Machine-learning estimates, not calculations

Cmcm Sr2Ta2O7(010) on a Pnma CaH2(011) substrate by estimated r2SCAN+rVV10 → ideal work of separation 0.98 J/m2
P-3m1 ZrSe2(0001) on Cmc21 Rb2S3(110) by estimated r2SCAN+rVV10 → ideal work of separation 0.3 J/m2